Surrogate-model predictions

With ML-r2SCAN+rVV10, we obtain for a film of tetragonal NbP (101) on tetragonal TaP (103) a work of separation of 2.5 J/m².
Calculations on a film of orthorhombic Cu₂SnTe₃ (010) on orthorhombic CaTi₂O₄ (021) with ML-r2SCAN+rVV10 yield a work of separation of 1.5 J/m².